Surrogate-model predictions

* orthorhombic Cu3Sn (021) on cubic FeRh (110): surrogate r²SCAN+rVV10 separation work 2.97 J m⁻²